Machine-learning estimates, not calculations

compound  symmetry  system  method  remark  result
4H-SiC  -  Ga_C-N_C  surrogate HSE06  shallow levels aren't counted  transition level below conduction band (+1/0) 2.35 eV
monoclinic HfO2  P2_1/c, No. 14  Ti_Hf-Na_i  ML-estimated HSE06  shallow levels aren't counted  transition level above valence band (0/-1) 4.94 eV
alpha-Al2O3  -  C_O-Fe_i  ML-HSE06  shallow levels aren't counted  transition level above valence band (+8/+6) 0.57 eV